Estimates for ideal, clean interfaces

PtCoO2(01-12) (R-3m)/Ir3Si4(100) (Pnma) / surrogate r2SCAN+rVV10 / work of separation (WoS) 2.64 J m-2